Approximate values: calculated results with some random noise added.

For a monoclinic alumina(100)/cubic lithium bromide (110) stack, the approximate r²SCAN+rVV10 with HSE06 band edges conduction offset (film less substrate) is 0.14 eV.
Approximate r²SCAN+rVV10 with HSE06 band edges conduction offset (film less substrate) for an antiperovskite potassium auride oxide (110)/cubic lanthanum hafnate (110) stack: -1.4 eV.
In the approximate r²SCAN+rVV10 with HSE06 band edges description of a silicon carbide (110) (F-43m)/cubic barium fluoride (110) stack, the conduction offset (film less substrate) is -1.70 eV.
Applied to P63/mmc CuScO2(11-22) on Pnnm FeSe2(101), approximate r²SCAN+rVV10 with HSE06 band edges gives the conduction offset (film less substrate) as about 1.8 eV.
Here the conduction offset (film less substrate) for a cubic gallium phosphide (110)/tetragonal digallium pentatelluride (101) stack is given by approximate r²SCAN+rVV10 with HSE06 band edges as about 0.85 eV.
In the approximate r²SCAN+rVV10 with HSE06 band edges description of a cubic Mg3NF3(100)/cubic silicon(100) stack, the conduction offset (film less substrate) is 0.74 eV.
The approximate r²SCAN+rVV10 with HSE06 band edges conduction offset (film less substrate) for an orthorhombic strontium hydride (100)/monoclinic arsenic telluride (001) stack is 2.27 eV.
The approximate r²SCAN+rVV10 with HSE06 band edges prediction for the conduction offset (film less substrate) of an orthorhombic AlInN2(010) [wurtzite (10-10)]/tetragonal manganese(II) fluoride (110) stack is -2.04 eV.
Density functional theory with approximate r²SCAN+rVV10 with HSE06 band edges puts the conduction offset (film less substrate) for P63/mmc MoSe2(0001) on F-43m BeSe(110) at -0.5 eV.
Here the conduction offset (film less substrate) for Fd-3m La2Zr2O7(110) on F-43m GaAs(110) is given by approximate r²SCAN+rVV10 with HSE06 band edges as 0.6 eV.
The conduction offset (film less substrate) for a rhombohedral lanthanum aluminate (11-20)/monoclinic scandium niobate (110) stack, according to approximate r²SCAN+rVV10 with HSE06 band edges, is about 0.85 eV.
Checked the approximate r²SCAN+rVV10 with HSE06 band edges conduction offset (film less substrate) for a γ-Li3PO4(101)/orthorhombic AlInN2(010) [wurtzite (10-10)] stack and got 3.28 eV.
